Approximate values from a learned model for materials that may not exist.

According to ML-DD-RSH-CAM, a Gd$_{Ca}$ center in TiSc$_2$CaO$_6$ (space group #146) (remark: further charges may be stable; 4f levels left out) has a (+/0) level relative to the valence band maximum of 4.92 eV.
At the ML-r2SCAN meta-GGA level, Cu$_4$LaCaGe$_4$ (space group #123) shows a bulk modulus of 92 GPa.
According to ML-r2SCAN meta-GGA, CuZrY (space group #12) has a plasma energy ħω_p of 2.71 eV.
According to ML-r2SCAN+rVV10, C$_{18}$H$_{16}$N$_4$Pt (space group #15) has a CBM effective mass of 4.4 m_e.